Within ML-r²SCAN with HSE06 band edges, fluorine on the oxygen site (FO) in I5Cl2O5F3 in #38 (remark: further charges may be stable) is found to have a charge-state transition level (+1/0) referenced to the VBM of 1.2 eV.

the interface between ZrOs2 and AlGaN2(0001) was studied in ML-DFT (r2SCAN), where its interface energy per unit area equals 0.4 J m⁻².

Within ML-r²SCAN+rVV10, rhombohedral ZnPtF6(01-12) on top of orthorhombic ScAlN2(110) [wurtzite (10-10)], lattice match 3 (remark: this method failed a lab check) is found to have a work of separation W_sep of 1.9 J m⁻².

Within ML-hybrid DFT (HSE06), the (111) surface of MoMn2O6 in C2/c (from the bulk band edges) is found to have a valence band maximum below the vacuum level of 7.5 eV.